Surrogate-model predictions

At the ML-r2SCAN+rVV10 level, a Ce(001) coating on C40-type VSi2(11−21) (remark: this method has passed no lab check, and failed one on pairs that react) shows an interface separation energy of 2.96 J/m^2. At the ML-r2SCAN+rVV10 level, a Mo(110)/CuBSe2(110) stack (remark: this method failed a lab check: work of separation) shows a work of separation per unit area of 2.47 J/m^2. At the ML-r2SCAN+rVV10 level, an α-W(100)/RbNdSe2(10-14) stack (remark: this method failed a lab check: work of separation) shows a work of separation per unit area of 1.67 J/m^2. According to ML-r2SCAN+rVV10, a ScRh3(100)/ScB2(11-20) stack has a work of separation per unit area of 4.88 J/m^2. At the ML-r2SCAN+rVV10 level, a NiAl(110)/Mo3Te4(01-12) stack shows a work of separation per unit area of 1.03 J/m^2. According to ML-r2SCAN+rVV10, a NbAs(001)/AgCl(100) stack (remark: this method failed a lab check: work of separation) has a work of separation per unit area of 1.96 J/m^2. According to ML-r2SCAN+rVV10, a BaAg5(0001)/AgGaS2(103) stack (remark: this method failed a lab check: work of separation) has a work of separation per unit area of 1.51 J/m^2. According to ML-r2SCAN+rVV10, an Y2C(0001)/Dy(10-11) stack has a work of separation per unit area of 1.8 J/m^2. According to ML-r2SCAN+rVV10, Cmcm ZrSi(010) on P-3m1 ZrS2(0001) (remark: this method failed a lab check: work of separation) has a work of separation per unit area of 0.37 J/m^2. At the ML-r2SCAN+rVV10 level, a NiS(11-20)/Pd(100) stack shows a work of separation per unit area of 2.42 J/m^2. According to ML-r2SCAN+rVV10, Fe(110) on BN(110) (zinc blende structure) (remark: this method failed its lab check) has an interface separation energy of 2.52 J/m^2. At the ML-r2SCAN+rVV10 level, a Ni3N(10-11)/PtSi(011) stack shows a work of separation per unit area of 3.88 J/m^2. According to ML-r2SCAN+rVV10, a SnTe(100)/CaMg2Bi2(10-11) stack has a work of separation per unit area of 0.56 J/m^2. At the ML-r2SCAN+rVV10 level, a Pd3B(001)/ZnAs2(100) stack (remark: this method failed a lab check: work of separation) shows a work of separation per unit area of 1.51 J/m^2. At the ML-r2SCAN+rVV10 level, a Ni2In3(01-11)/BaTe2(112) stack (remark: this method failed a lab check: work of separation) shows a work of separation per unit area of 0.89 J/m^2. At the ML-r2SCAN+rVV10 level, Pm-3m AuZn(111) on R-3 CaPdF6(01-12) (remark: this method failed a lab check: work of separation) shows a work of separation per unit area of 2.77 J/m^2. According to ML-r2SCAN+rVV10, a Nb3Sn(110)/HfMo2(110) stack has a work of separation per unit area of 6.26 J/m^2. At the ML-r2SCAN+rVV10 level, P4/mmm TiAl(001) on Fm-3m Pt(111) shows a work of separation per unit area of 6.29 J/m^2. At the ML-r2SCAN+rVV10 level, an Ag(001) coating on Ti-terminated aluminium diboride-type TiB2(0001) (remark: this method has passed no lab check, and failed one on pairs that react) shows an interface separation energy of 3.33 J/m^2. According to ML-r2SCAN+rVV10, a La2Hf2O7(110)/PbTi3O7(100) stack has a work of separation per unit area of 1.36 J/m^2. According to ML-r2SCAN+rVV10, a WSi2(110)/TiAl(001) stack has a work of separation per unit area of 4.96 J/m^2. At the ML-r2SCAN+rVV10 level, a Nb4AlC3(0001)/Al(100) stack shows a work of separation per unit area of 4.01 J/m^2. According to ML-r2SCAN+rVV10, a Co2MnGe(110)/CsCl(110) stack (remark: this method failed a lab check: work of separation) has a work of separation per unit area of 0.66 J/m^2. According to ML-r2SCAN+rVV10, Fe(110) on Ti-ended Ti5Si3(0001) (Mn5Si3 structure) (remark: this method has passed no lab check, and failed one on pairs that react) has an interface separation energy of 4.16 J/m^2. According to ML-r2SCAN+rVV10, an In(101) coating on orthorhombic perovskite-type CaSnO3(001) (remark: this method failed a lab check: a work of adhesion's change between two substrates) has an interface separation energy of 0.99 J/m^2. According to ML-r2SCAN+rVV10, a NbP(001)/Rh(100) stack has a work of separation per unit area of 5.17 J/m^2. At the ML-r2SCAN+rVV10 level, a ThRh3(110)/Pd20Te7(01-12) stack shows a work of separation per unit area of 3.31 J/m^2. According to ML-r2SCAN+rVV10, a Mg(0001) coating on Ti-terminated Mn5Si3-type Ti5Si3(0001) (remark: this method has passed no lab check, and failed one on pairs that react) has an interface separation energy of 1.81 J/m^2. At the ML-r2SCAN+rVV10 level, Ccce AuSn4(001) on F-43m GaSb(110) (remark: this method failed a lab check: work of separation) shows a work of separation per unit area of 0.72 J/m^2. At the ML-r2SCAN+rVV10 level, a Ni3N(0001)/Ta2AlC(0001) stack shows a work of separation per unit area of 5.77 J/m^2. At the ML-r2SCAN+rVV10 level, Pm-3m LuMg(100) on Pnma NaMgF3(001) (remark: this method failed a lab check: work of separation) shows a work of separation per unit area of 1.01 J/m^2. According to ML-r2SCAN+rVV10, a MgWO4(010)/TlSbTe2(0001) stack has a work of separation per unit area of 0.22 J/m^2.